ML estimates for known or invented materials (not first-principles results).

ML-r2SCAN+rVV10 gives CaMgPF (R-3m) an effective mass (holes) of 1.0 m0.
ML-r2SCAN+rVV10 gives a copper(111)/bismuth oxide (010) (bismite type) stack (remark: this method failed a lab check) a separation work of 0.7 J/m2.
ML-HSE06 predicts that K4CoC6N8O4 (Fddd) has an ion-clamped dielectric constant of 2.5.
ML-r2SCAN+rVV10 predicts that HgCdSbCl (Cc) (remark: without LO-TO splitting) has a highest Γ-point phonon frequency of 220 cm-1.
ML-r2SCAN with HSE06 band edges gives a Ba-on-Sc antisite (BaSc) in BaSc3Te4IrS3 (P-1) (optimal growth conditions for forming the defect) (remark: further charges may be stable) a midgap formation energy of 1.7 eV.
ML-r²SCAN gives Sb5Ga2Sn2 (C2/m) an ω_p of 3.2 eV.
ML-r²SCAN gives CsTlZrTe3 (P21/c) an effective mass (holes) of 0.6 m0.
ML-r²SCAN gives the (0001) surface of ScMgIn (P-62m) a WF of 3.5 eV.